# Learned estimates of DFT results for real and hypothetical materials

Formula	Symmetry	System	Functional	Formation energy E_f [eV]
Mg12Pt10V3	R3m	neutral Pt vacancy, Pt-rich	ML-DFT (r2SCAN)	0.96
rhombohedral Hf2ZrN2	R-3m	neutral vacancy on the N sublattice, N-rich conditions	ML-r2SCAN+rVV10	4.21
monoclinic Cu2ZnSnTe3Se	Cm	neutral vacancy on the Zn sublattice, Zn-rich conditions	ML-r2SCAN+rVV10	1.25
orthorhombic Sr2HfN3	Immm	neutral vacancy on the N sublattice, N-rich conditions	ML-DFT (r2SCAN)	-0.48
rhombohedral Y3Hf5N8	R-3m	neutral vacancy on the N sublattice, N-rich conditions	ML-DFT (r2SCAN)	4.01
cubic LiIrGe2	Fm-3m	neutral vacancy on the Li sublattice, Li-rich conditions	ML-DFT (r2SCAN)	0.28
hexagonal YMg3Ga7Ag2Ir3	P6/mmm	neutral vacancy on the Mg sublattice, Mg-rich conditions	ML-DFT (r2SCAN)	1.78
triclinic Ba16Rh15O48	P-1	neutral vacancy on the O sublattice, O-rich conditions	ML-DFT (r2SCAN)	1.08